Estimated by a model fitted to DFT

With surrogate r2SCAN+rVV10, we obtain for tetragonal Zr₂Ni(110)/bcc Cs(110) a separation work of 0.74 J m⁻². Calculations on fcc Au(111)/cubic ScPd₃(111) with surrogate r2SCAN+rVV10 yield a separation work of 3.01 J m⁻². Calculations on hexagonal LaGa₂(0001)/cubic ZrO₂(111) with surrogate r2SCAN+rVV10 (remark: this method failed a lab check: work of separation) yield a separation work of 1.35 J m⁻². Calculations on rock-salt NdTe(100)/cubic YP(100) with surrogate r2SCAN+rVV10 yield a separation work of 0.8 J m⁻². Calculations on orthorhombic V₆Si₅(010)/rhombohedral ScBO₃(101̄4) with surrogate r2SCAN+rVV10 (remark: this method failed a lab check: work of separation) yield a separation work of 1.54 J m⁻². With surrogate r2SCAN+rVV10, we obtain for Pm-3m ScPd3(110) on I-4 Zr3Te(100) a separation work of 3.63 J m⁻². With surrogate r2SCAN+rVV10, we obtain for cementite-type Cr₃C(011)/L12 VIr₃(110) a separation work of 5.84 J m⁻². Calculations on fcc Au(100)/orthorhombic NiSi(111) with surrogate r2SCAN+rVV10 yield a separation work of 2.77 J m⁻². Calculations on orthorhombic ScGe(010)/fluorite CaF₂(110) with surrogate r2SCAN+rVV10 (remark: this method failed a lab check: work of separation) yield a separation work of 1.01 J m⁻². With surrogate r2SCAN+rVV10, we obtain for F-43m SiC(110) on I4/mmm Na2HgO2(001) a separation work of 0.88 J m⁻². Calculations on hexagonal Ti₂InN(0001)/rock-salt HgPo(100) with surrogate r2SCAN+rVV10 yield a separation work of 3.29 J m⁻². With surrogate r2SCAN+rVV10, we obtain for C-ended Ti₃AlC(111) covered by TiN(001) (remark: this method has passed no lab check, and failed one on pairs that react) an ideal work of separation (W_sep) of 2.4 J m⁻². Calculations on R-3m PdCoO2(01-12) on Pm-3m LaZn(100) with surrogate r2SCAN+rVV10 yield a separation work of 3.28 J m⁻². With surrogate r2SCAN+rVV10, we obtain for monoclinic NbTe₂(101̄)/hexagonal La₁₀Si₈O₃(101̄0) a separation work of 1.09 J m⁻². Calculations on orthorhombic MoP₂(021)/trigonal ZrSe₂(0001) with surrogate r2SCAN+rVV10 (remark: this method failed a lab check: work of separation) yield a separation work of 0.44 J m⁻². With surrogate r2SCAN+rVV10, we obtain for tetragonal ZrH₂(101)/tetragonal Ta₃B₂(100) a separation work of 3.68 J m⁻². With surrogate r2SCAN+rVV10, we obtain for orthorhombic V₂B₃(010)/pyrite-type PtAs₂(110) (remark: this method failed a lab check: work of separation) a separation work of 3.53 J m⁻². Calculations on rhombohedral PdCoO₂(0001)/wurtzite CuI(0001)B with surrogate r2SCAN+rVV10 (remark: this method failed a lab check: work of separation) yield a separation work of 2.02 J m⁻². With surrogate r2SCAN+rVV10, we obtain for tetragonal Sn(110)/tetragonal WSi₂(001) a separation work of 1.71 J m⁻². Calculations on hexagonal Ru(101̄1)/monoclinic BiO₂(100) with surrogate r2SCAN+rVV10 (remark: this method failed a lab check: work of separation) yield a separation work of 1.78 J m⁻². Calculations on CoAl(110) on Hf-ended SrHfO3(101) (orthorhombic perovskite structure) with surrogate r2SCAN+rVV10 (remark: this method failed a lab check: a work of adhesion's change between two substrates) yield an ideal work of separation (W_sep) of 1.72 J m⁻². Calculations on rhombohedral Pt₃Te₄(0001)/rhombohedral TlErS₂(0001) with surrogate r2SCAN+rVV10 (remark: this method failed a lab check: work of separation) yield a separation work of 0.29 J m⁻². Calculations on cubic ZrC(100)/cubic ScPt₃(111) with surrogate r2SCAN+rVV10 yield a separation work of 2.75 J m⁻². With surrogate r2SCAN+rVV10, we obtain for orthorhombic HfSi(001)/fluorite-type NiSi₂(111) a separation work of 2.89 J m⁻².